# Approximate values from a learned model for possibly hypothetical materials (not simulated directly)

[ML-r2SCAN] hexagonal SmCuPb (space group P63/mmc, No. 194): E_coh per atom = 4.1 eV per atom
[ML-HSE06] orthorhombic CaFe2OSe2 (space group Pmmn, No. 59): predicted min. direct gap = 2.3 eV